MnO6WY (space group Pna2_1) (T/K = 300) was studied in ML-r2SCAN+U, where its κph equals 5 W/mK.
Within ML-r²SCAN, Ca7YGe8Rh8 (space group I41md) is found to have an interband imaginary permittivity ε″ at 3 eV of 9.
Within ML-r²SCAN, Cl3In2N3O5Ru (space group P2_1/m) is found to have a mh* (DOS) of 10 m_e.
Within ML-r2SCAN with HSE06's shift, amorphous Ga0.78Sc0.22O1.5 (remark: a learned potential made the glass; this method failed a lab check) is found to have an index of refraction (n) for 633 nm light of 1.92.
In5NbSc6 (space group Cmmm) was studied in ML-r²SCAN, where its R at λ = 650 nm equals 53 %.
Within ML-DD-r2SCANH with spin-orbit coupling, AsLi5O5 (space group C2/m) is found to have a DD-r2SCANH minimum direct gap minus fundamental gap of 0.33 eV.
IrSn3Y (space group I4mm) was studied in ML-r²SCAN, where its spectral extent of optical hyperbolicity equals 0.00 eV.
Ba3MgSr (space group C2/m) was studied in ML-r²SCAN, where its ρ·λ equals 58 ×10⁻¹⁶ Ω m².